Surrogate-model predictions

ML-estimated r2SCAN+rVV10 predicts that a SrF2(110) [Fm-3m]/FeSe2(101) [Pnnm] junction has a W_sep of 0.29 J/m2.
ML-estimated r2SCAN+rVV10 predicts that Pb(001) in contact with rhombohedral perovskite-type LaAlO3(11−20) (remark: this method failed a lab check: a work of adhesion's change between two substrates) has a W_sep of 0.45 J/m2.
ML-estimated r2SCAN+rVV10 gives CuZn(110) on MoSi2(001) (molybdenum disilicide structure) (remark: this method has passed no lab check, and failed one on pairs that react) a W_sep of 2.71 J/m2.
ML-estimated r2SCAN+rVV10 gives Fm-3m K2Se(111) on I4/mmm Sr3Ti2O7(001) a W_sep of 0.36 J/m2.
ML-estimated r2SCAN+rVV10 predicts that a Hf5Si3(10-10) [P63/mcm]/AgAuF4(110) [I4/mcm] junction (remark: this method failed a lab check: work of separation) has a W_sep of 6.14 J/m2.
ML-estimated r2SCAN+rVV10 gives a Mo3B2(110) [P4/mbm]/CsICl2(10-11) [R-3m] junction (remark: this method failed a lab check: work of separation) a W_sep of 2.51 J/m2.
ML-estimated r2SCAN+rVV10 predicts that a PtGeSe(010) [Pca21]/CuRhO2(01-12) [R-3m] junction has a W_sep of 1.28 J/m2.
ML-estimated r2SCAN+rVV10 gives an InGaSb2(100) [P-4m2] [zincblende (110)]/ZnCl2(010) [Pna21] junction a W_sep of 0.54 J/m2.